Surrogate-model predictions

crystal	space group	system	method	remark	ε(+2/+1) referenced to the valence band edge [eV]
alpha-Al2O3	R-3c	interstitial Cr next to interstitial O	ML-HSE06	shallow levels aren't counted	2.86